# Properties predicted by machine learning for materials that may not exist (not simulated directly)

wurtz-kesterite Li₂ZnSnSe₄, Sn–Li exchange defect, charge: 0 | ML-r2SCAN+rVV10 | formation energy of a close antisite pair: 1.7 eV
BRe₂ in C2/m, no. 12 | ML-r²SCAN | predicted energy band gap: 0.0 eV
Pnma GeS(001) on R-3c Al2O3(0001) | ML-r2SCAN+rVV10 (remark: this method failed a lab check) | ideal work of separation: 0.7 J/m²
1L PtS₂/TiC(100) | ML-r2SCAN+rVV10 | work per unit area to rigidly separate the interface: 0.7 J/m²
Ce(CO₃)(OH)₂ in P2₁, no. 4, (010) facet, from the bulk band edges | ML-HSE06 | VBM depth below vacuum: 8.3 eV
orthorhombic SrV₂O₆(001)/orthorhombic Mg₂PN₃(100) heterointerface | ML-r2SCAN+rVV10 with HSE06 band edges | valence band offset (SrV₂O₆ relative to Mg₂PN₃): -2.6 eV
melt-quenched amorphous Si₀.₇₉B₀.₂₁O₀.₂₆N₁.₀₉ | ML-r2SCAN with HSE06's shift (remark: a learned potential made the glass; this method failed a lab check) | predicted E_Tauc: 4.5 eV
HfN on amorphous Al2O3 | ML-r²SCAN (remark: a learned potential made the glass; this method failed a lab check) | eWF: 4.7 eV